Estimated by a model fitted to DFT

{"formula": "wurtzite AlN", "case": "Be_Al-Sr_Al pair", "xc": "ML-HSE06", "remark": "shallow levels aren't counted", "0/-1 level, VBM-referenced [eV]": 1.28}
{"formula": "monoclinic ZrO2", "sg": "P21/c", "case": "1NN complex of a single Cl atom replacing O with the Na interstitial", "xc": "ML-predicted HSE06", "remark": "shallow levels aren't counted", "location of ε(+1/0) above the valence band edge [eV]": 4.74}